Estimates, from a fitted model

Table. ML-estimated linear thermal expansion coefficient [10⁻⁶/K].
Li$_{4}$B$_{2}$Ge$_{3}$TiO$_{13}$, 8.9
ordered In$_{0.5}$Ga$_{0.5}$Co, 13.3
Sm4S3O4, 10.8
Mg3Ti3Ga4O15, 9.4
LiTb$_{0.95}$Gd$_{0.05}$O$_{2}$, 11.9
Mg$_{0.99}$Pt$_{0.01}$, 24.9
BiEu$_{2}$As$_{2}$, 16.5
Ti$_{0.9}$Nb$_{0.1}$, 9.9
Ni$_{3}$GaLiK$_{2}$S$_{6}$, 20.0
KNb0.85Ta0.15O3 [Amm2], 7.7
Ni$_{2}$CSe, 11.3
HfPt2Al, 10.3
Pb$_{0.96}$Sn$_{0.04}$, 28.3
ScCd3P3, 11.5
CuMnO3 [Pna21], 8.5
CdY$_{2}$La$_{2}$Si$_{2}$O$_{11}$, 7.8
Rb2Sr2C3O9, 22.9
ordered Cs$_{1.5}$Na$_{0.5}$WO$_{4}$, 28.8
Hf$_{2}$SeN, 8.6
Rh$_{0.8}$Al$_{0.2}$, 9.6
CaTi3.4Fe0.6Cu3O12, 9.5
ScAlTiC [P63/mmc], 9.2
FeZr$_{2}$KO$_{6}$ [Pm$\bar{3}$m, #221], 6.8
Sc$_{0.64}$Co$_{1.36}$O$_{3}$, 8.7
YbO$_{13}$, 23.8
Fe$_{3}$YBa$_{4}$O$_{10}$, 10.1
samarium trihydride, 13.9
Y$_{0.95}$Cl$_{0.05}$B$_{5.9}$, 6.2
Sn$_{2}$CuFe$_{3}$F$_{17}$, 19.3
As1.2Sb0.8Te3O11, 12.9
Al6Si, 20.6
FeRb$_{3}$GeO$_{5}$, 16.7